Ba4RuO6 (space group R-3c)
functional: ML-r2SCAN
valence band DOS mass: 3.35 m₀

monoclinic EuHF<sub>10</sub>B<sub>2</sub> (space group P2<sub>1</sub>/m, #11)
functional: ML-r2SCAN
valence band DOS mass: 12.7 m₀

monoclinic ordered Sr<sub>0.75</sub>Ca<sub>0.25</sub>GaSiN<sub>3</sub> (space group Cc, #9)
functional: ML-r2SCAN
valence band DOS mass: 3.38 m₀

cubic Al<sub>3</sub>In<sub>2</sub>La<sub>3</sub>O<sub>12</sub> (space group Ia-3d, #230)
functional: ML-r2SCAN
valence band DOS mass: 8.8 m₀